Machine-learning estimates, not calculations

{"compound": "tungstenite (WS2)", "space_group": "P63/mmc", "system": "Zn on the W sublattice immediately neighbouring H at an interstitial site", "method": "ML-estimated HSE06", "pair binding energy (Zn_W(-2) + H_i(0) → Zn_W–H_i(-2)) [eV]": 1.54}
{"compound": "α-Al2O3", "system": "nearest-neighbor pair of Si on the O site and C substituting for Al", "method": "estimated HSE06", "pair binding energy at total charge -4 [eV]": 2.65}
{"compound": "monoclinic zirconia", "space_group": "#14", "system": "zirconium on the oxygen site adjacent to a vanadium interstitial", "method": "ML-hybrid DFT (HSE06)", "binding energy (positive if they attract) (Zr_O(+6) + vanadium_i(+2) → Zr_O–vanadium_i(+8)) [eV]": -1.23}
{"compound": "wurtzite GaN", "system": "Ge at a site normally held by Ga adjacent to Si occupying one N site", "method": "surrogate HSE06", "Fermi-level-dependent binding energy at mid-gap [eV]": 1.03}
{"compound": "diamond cubic Si", "space_group": "Fd-3m", "system": "Hf on Si's site next to Zr on Si's site", "method": "ML-HSE06", "binding energy of the pair in charge state 0 [eV]": 0.04}
{"compound": "β-Si3N4", "system": "nearest-neighbor pair of Zr at a Si site and C at a Si site", "method": "ML-HSE06", "binding energy (positive if they attract) (C_Si(-2) + Zr_Si(-1) → C_Si–Zr_Si(-3)) [eV]": 1.38}
{"compound": "wurtzite AlN", "system": "Ga_Al-I_N complex", "method": "ML-estimated HSE06", "fixed-charge binding energy (q = 0) [eV]": 0.48}
{"compound": "HfO2", "space_group": "Pca21", "system": "Cu occupying one Hf site as a nearest neighbour of one W atom in place of a host Hf atom", "method": "estimated HSE06", "energy gain upon Cu_Hf(-3) + W_Hf(-3) → Cu_Hf–W_Hf(-6) [eV]": -0.88}